Surrogate-model predictions

{"compound": "SiC", "system": "Mn interstitial in the +3 charge state, 3C", "method": "ML-HSE06", "migration energy [eV]": 3.27}